These notes report only estimates from a machine-learned model of what the named methods would give, not calculations or measurements. Some random noise has been added.

For TiO2-terminated BaTiO₃ (001) (cubic perovskite type) covered first with 12.6 atoms of hydrogen per square nanometre and then with Nb (110) (remark: not checked against measurements), we find the ML-predicted r²SCAN work of separation (relaxed separated slabs minus the joined interface, per unit area, with the impurity on its preferred side) to be 1.8 J m-2.
As for MgO (110) (rock salt type) coated with TiN (001), with chlorine at a dose of 2.7e14 cm^-2 at the boundary (remark: not checked against measurements), the interfacial work of separation (both surfaces relaxed, impurity retained by the one that binds it more strongly) with ML-predicted r²SCAN comes out at 0.2 J m-2.
Evaluating the relaxed separation energy per unit area for Sr (111) bonded to Ta₂C (01-11) (anti-CdI2 type) with hydrogen at an areal density of 7.9 nm^-2 in between (remark: not checked against measurements) with ML-predicted r²SCAN gives 1.5 J m-2.
Within ML-predicted r²SCAN, the relaxed film-substrate work of separation for the Au (111)/B-terminated NbB₂ (0001) (aluminium diboride type) junction incorporating 3.0 atoms of boron per square nanometre (remark: not checked against measurements) comes to 1.0 J m-2.
Modelling the Sn (100)/TiSi₂ (001) (C54 structure) interface with an amount of carbon equivalent to 0.50 ML (remark: not checked against measurements) with ML-predicted r²SCAN, one finds that the work of separation (relaxed, with the impurity staying on whichever surface gives the lower energy) is 0.93 J m-2.
ML-predicted r²SCAN predicts the impurity-modified work of separation for the Ni (111)/ZnTiO₃ (0001) (ilmenite type) interface with 1.4e15 atoms/cm² of boron (remark: not checked against measurements) to be about 2.0 J m-2.
As for ReB₂ (11-20) (rhenium diboride type) coated with Ca (001), with fluorine at a dose of 4.5e14 cm^-2 at the boundary (remark: this method has passed no lab check, and failed one on pairs that react), the relaxed work of separation (cost per unit area of detaching the film, with the impurity on the more favourable face) with ML-predicted r²SCAN+rVV10 comes out at 2.9 J m-2.
The predicted work of separation for the Ni (001)/HfO₂ (001) (baddeleyite structure) interface with oxygen at a dose of 9.5e14 cm^-2 (remark: this method failed a lab check: a work of adhesion's change between two substrates), using ML-predicted r²SCAN+rVV10, is about 1.3 J m-2.
At the ML-predicted r²SCAN level, the relaxed separation work (lower of the values for leaving the impurity on the film or on the substrate) for the V (110)/Y₂O₃ (110) (bixbyite type) interface after the addition of 8.8e14 nitrogen atoms per square centimetre (remark: not checked against measurements) is 1.2 J m-2.
The entry for Pt (111) deposited over sulfur at 1 monolayer coverage on B-terminated ReB₂ (0001) (rhenium diboride type) (remark: not checked against measurements) records the ML-predicted r²SCAN relaxed work of separation (cost per unit area of detaching the film, with the impurity on the more favourable face) as 0.5 J m-2.
At the ML-predicted r²SCAN+rVV10 level, the relaxed separation work (lower of the values for leaving the impurity on the film or on the substrate) for Al₃Sc (111) in contact with PtCoO₂ (01-12) (delafossite type) across an interface containing an amount of hydrogen equivalent to 0.88 ML (remark: this method has passed no lab check, and failed one on pairs that react) is about 1.94 J m-2.
Result for NiAl (110)/CoSi₂ (111) (fluorite type) with chlorine at 9.2 atoms per nm² between film and substrate (remark: this method has passed no lab check, and failed one on pairs that react), ML-predicted r²SCAN+rVV10 level, relaxed work of separation (impurity left on the energetically preferred surface): 0.52 J m-2.
